Surrogate-model predictions

Q: What does surrogate r2SCAN+rVV10 give for SrPd5(10-10) on Cu3Au(110)?
A: The work per unit area to separate the interface into two free surfaces is 3.11 J m-2.

Task: estimate the surrogate r2SCAN+rVV10 result for Nb4AlC3(0001) on cubic TaN(100).
Answer: work per unit area to separate the interface into two free surfaces 3.54 J m-2

Task: estimate the surrogate r2SCAN+rVV10 result for ScPd3(111) on Mg2Sn(111) (remark: this method failed a lab check: work of separation).
Answer: work per unit area to separate the interface into two free surfaces 1.95 J m-2

Task: estimate the surrogate r2SCAN+rVV10 result for P63/mmc PdTe(10-10) on Pnma LaScO3(001) (remark: this method failed a lab check: work of separation).
Answer: work per unit area to separate the interface into two free surfaces 0.76 J m-2